These calculated values have been blurred a little, so none is exact

Compound & Space group & System & Theory & Remark & Result \\
\hline
Ge-I & - & C on Ge's site next to a vacancy of Ge & approximate HSE06 & - & 0/-1 level below the conduction band minimum 0.5 eV \\
hexagonal La2O3 & P-3m1 & germanium at a lanthanum site & approximate HSE06 & - & -1/-3 thermodynamic level below the CBM 0.52 eV \\
β-Ga2O3 & - & C on O's site next to Si on Ga's site & approximate HSE06 & C_O–Si_Ga(+5) may not be converged & +5/+1 level below the conduction band minimum 1.94 eV \\
alpha-Al2O3 & R-3c & La-on-Al substitution and an empty O lattice site side by side & approximate HSE06 & - & transition level below conduction band (-1/-2) 0.07 eV \\
hafnon (HfSiO4) & - & 1NN complex of a vacancy left by a missing O atom with one Ti atom in place of a host Hf atom & approximate HSE06 & - & distance of the -1/-2 level below the conduction band 1.86 eV \\
zinc-blende SiGe & F-43m & P_Ge-F_i pair, an ordered alloy & approximate HSE06 & P_Ge–F_i(+2) can rearrange into a lower defect; at or just beyond a band edge in HSE06 & CBM-referenced depth of ε(+2/0) 0.99 eV \\
monoclinic ZrO2 & - & scandium atom occupying a zirconium site beside niobium at a zirconium site & approximate HSE06 & - & +1/0 transition level relative to the CBM (downward) 5.31 eV \\
BN & F-43m & nearest-neighbour pair of a vacant N site and substitutional Mg on the B site & approximate HSE06 & - & -1/-2 thermodynamic level below the CBM 0.24 eV \\
HfO2 & Pca21 & complex of Si on the Hf sublattice and the Ti_Hf substitutional defect at nearest-neighbour separation & approximate HSE06 & - & transition level below conduction band (-1/-2) 1.26 eV \\
wurtzite AlN & - & Zn replacing an Al atom paired with the Al vacancy & approximate HSE06 & Zn_Al–v_Al can rearrange into a lower defect & transition level below conduction band (0/-1) 4.01 eV \\
4H-SiC & P63mc & nearest-neighbor pair of a F atom at an interstitial site and F replacing a C atom & approximate HSE06 & at or just beyond a band edge in HSE06 & 0/-1 level below the conduction band minimum -0.17 eV \\
cubic Y2O3 & Ia-3 & V_O defect adjacent to Zr occupying one Y site & approximate HSE06 & - & E_C − ε(-1/-2) 0.52 eV \\
wurtzite ZnO & - & one N atom in place of a host O atom with Zn at an interstitial site as its nearest neighbour & approximate HSE06 & - & +2/+1 transition level relative to the CBM (downward) 2.05 eV \\
zinc-blende GaSb & - & Ga_Sb-Si_Sb pair & approximate HSE06 & - & depth of the -2/-3 level below the CBM -0.22 eV \\